According to ML-r2SCAN with HSE06 band edges, Sc2Sb on top of germanium(001) (remark: this method failed a lab check) has a Schottky barrier Φn of 0.3 eV.

At the ML model of a dielectric-dependent hybrid with spin–orbit coupling level, a β-(Al0.375Ga0.625)2O3/β-(Al0.75Ga0.25)2O3 heterostructure, (010) orientation, at the in-plane lattice constant of β-Al0.5Ga1.5O3 (remark: this method failed a lab check) shows a valence band offset of the first layer with respect to the second layer of 0.2 eV.

According to ML-r2SCAN+rVV10, Sr3Zn4RePd5 intermetallic (P-3m1) has a plasma energy of 3.1 eV.

At the ML model of an optimally tuned hybrid with spin-orbit coupling level, Br2O2Sn3 (C2/m) shows a predicted VBM–CBM gap of 2.5 eV.

At the ML-r2SCANh level, PbCrPuO6 (P-31c) shows a static dielectric constant of 27.

At the ML-r2SCAN meta-GGA level, a (011)-oriented surface of Hf3Ti2Rh3 intermetallic (Immm) shows a surface energy σ of 2.1 J m-2.

At the ML-HSE06 hybrid DFT level, the calcium tantalum arsenide Ca4TaAs (I41/amd) shows a predicted VBM–CBM gap of 0.0 eV.

At the ML model of a dielectric-dependent hybrid with spin–orbit coupling level, a β-Al0.5In0.25Ga1.25O3/β-(Al0.75Ga0.25)2O3 heterostructure, (−201) orientation, at the in-plane lattice constant of β-Ga2O3 (remark: this method failed a lab check) shows a valence band offset of the first layer with respect to the second layer of 0.5 eV.

At the ML-HSE06 hybrid DFT level, GeLi2OTh (P4/mmm) shows a predicted VBM–CBM gap of 0.0 eV.

At the ML-r2SCAN+U and HSE06 level, KVOF3 (Pbam) shows a static dielectric constant of 6.5.

At the ML-r2SCAN meta-GGA level, melt-quenched amorphous Si–Na–B–Ta–O (12.3 at.% Si, 9.6 at.% Na, 8.8 at.% B, 7.7 at.% Ta and 61.7 at.% O) (remark: a learned potential made the glass) shows a static relative permittivity εr of 7.0.

At the ML-r2SCAN+rVV10 level, melt-quenched amorphous SiC:H (19 at.% Si, 45 at.% C and 36 at.% H, 2.258 g/cc) (remark: a learned potential made the glass) shows a formation energy E_f of 0.1 eV per atom.

At the ML-r2SCAN meta-GGA level, a (110)-oriented surface of zinc-blende MnTe shows an ionization potential (IP) of 5.7 eV.

According to ML-r2SCAN meta-GGA, the rubidium gallium fluoride RbGaF3 (Fm-3m) has a shear modulus μ of 22 GPa.

At the ML model of a learned potential level, amorphous Sr36As36Ta28 oxynitride with 23% N shows a specific mass of 5.4 g/cm^3.

According to ML-r2SCAN with HSE06 band edges, Li on Mg's site in Mg8B5N10I (Imma) (in the growth that favours it most) (remark: further charges may be stable) has a defect formation energy at mid-gap of 2.1 eV.

According to ML-r2SCAN+rVV10, the calcium lutetium selenide Ca5LuSe6 (C2/m) has a shear modulus μ of 41 GPa.

According to ML-r2SCAN meta-GGA, ZrMoBC (Cmcm) has a plasma energy of 4.2 eV.

According to ML-r2SCAN+rVV10 with HSE06 band edges, I41/amd YSi2(001) on Pnma Sr3SiO(010) (remark: this method failed a lab check) has a Schottky barrier Φn of 0.8 eV.

At the ML-r2SCAN+U level, the gallium vanadium oxide GaV2O4 (I41md) shows an enthalpy of formation of -2.3 eV per atom.

At the ML-r2SCAN+rVV10 level, the strontium calcium phosphide SrCa2P2 (P-3m1) shows an effective mass of a hole (m*h) of 1.2 m_e.

At the ML model of a dielectric-dependent hybrid with spin–orbit coupling level, a calcium stannate/Ba0.5Ca0.5Hf0.75Ti0.25O3 heterostructure, (001) orientation, at the in-plane lattice constant of Ba0.5Pb0.5TiO3 (remark: this method failed a lab check) shows a valence band offset of the first layer with respect to the second layer of -0.5 eV.

According to ML-r2SCAN+rVV10 and HSE06, Cs2SeTe3Y2 (P3m1) has a high-frequency dielectric constant ε∞ of 5.6.

According to ML-r2SCAN meta-GGA, As2BRb3 (C2/c) has a bulk modulus of 16 GPa.

At the ML-r2SCAN+rVV10 level, a Pnma palladium monosilicide (011)/P4/nmm tin monoxide (001) junction (remark: this method failed a lab check) shows a work of separation W_sep of 0.8 J m-2.

At the ML-r2SCAN+rVV10 level, bismuth(0001) in contact with rutile-type zinc fluoride (110) (remark: this method failed a lab check) shows a work of separation W_sep of 0.3 J m-2.

At the ML model of a learned potential level, amorphous Sb8As6Ge86 shows a specific mass of 5.0 g/cm^3.

According to ML-HSE06 hybrid DFT, As7Mg4SbSi4 (P1) has a predicted VBM–CBM gap of 1.8 eV.

According to ML-HSE06 hybrid DFT, a (010)-oriented surface of cesium rubidium lanthanum fluoride Cs2RbLaF6 (P21/c) (from the bulk band edges) has an ionization potential (IP) of 8.6 eV.

According to ML-DD-r2SCANH with spin-orbit coupling, the copper scandium aluminum selenide Cu2ScAlSe4 (I-42m) has a predicted VBM–CBM gap of 2.4 eV.

According to ML-r2SCAN meta-GGA, La3CO2N3 (Fmm2) has a high-frequency dielectric constant ε∞ of 5.2.

At the ML-r2SCAN meta-GGA level, melt-quenched amorphous Si–Ta–O (21.9 at.% Si, 9.8 at.% Ta and 68.3 at.% O) (remark: a learned potential made the glass) shows an energy of formation of -2.9 eV per atom.